Estimated by a model fitted to DFT

ML-predicted r2SCAN+rVV10 gives 1T-PtTe2(0001) on monoclinic TaAs2(20-1) a work of separation of 0.65 J/m^2.

ML-predicted r2SCAN+rVV10 gives I4/mcm W5Si3(101) on Fd-3m YRh2(111) a work of separation of 4.02 J/m^2.